# Estimates from a network trained on simulations

crystalline Hf–HfSiO4 interface by ML-DFT (r2SCAN) (remark: a learned potential made the glass; this method failed a lab check) => effective work function 3.9 eV
LaMg–HfSiO4 interface by ML-DFT (r2SCAN) (remark: a learned potential made the glass; this method failed a lab check) => effective work function 3.7 eV
crystalline CrNb on amorphous Al2O3 by ML-DFT (r2SCAN) (remark: a learned potential made the glass; this method failed a lab check) => effective work function 3.9 eV
Ni3Be–Al2O3 interface by ML-DFT (r2SCAN) (remark: a learned potential made the glass; this method failed a lab check) => effective work function 4.5 eV
crystalline TaAlN2 on amorphous ZrO2 by ML-DFT (r2SCAN) (remark: a learned potential made the glass; this method failed a lab check) => effective work function 3.9 eV
crystalline W3Ir–HfSiO4 interface by ML-DFT (r2SCAN) (remark: a learned potential made the glass; this method failed a lab check) => effective work function 4.6 eV
crystalline AlZrN2–Al2O3 interface by ML-DFT (r2SCAN) (remark: a learned potential made the glass; this method failed a lab check) => effective work function 3.1 eV
BiSn on amorphous HfSiO4 by ML-DFT (r2SCAN) (remark: a learned potential made the glass; this method failed a lab check) => effective work function 4.4 eV
Os3Pt–HfO2 interface, with 2 O/nm² at the interface by ML-DFT (r2SCAN) (remark: a learned potential made the glass; this method failed a lab check) => effective work function 4.9 eV
Mg3Ni–HfO2 interface by ML-DFT (r2SCAN) (remark: a learned potential made the glass; this method failed a lab check) => effective work function 3.3 eV
Ag–SiO2 interface by ML-DFT (r2SCAN) (remark: a learned potential made the glass; this method failed a lab check) => effective work function 4.0 eV
crystalline Ti3NbC4–HfO2 interface, with 4.5 O/nm² at the interface by ML-DFT (r2SCAN) (remark: a learned potential made the glass; this method failed a lab check) => effective work function 3.7 eV